Calculated results with some random noise added

Formula	Space group	Case	Method	(3-/2-) thermodynamic transition level above the valence band edge [eV]
monoclinic HfO2	P21/c, no. 14	tungsten–calcium complex (W_Hf–Ca_Hf)	approximate HSE06 hybrid DFT	5.31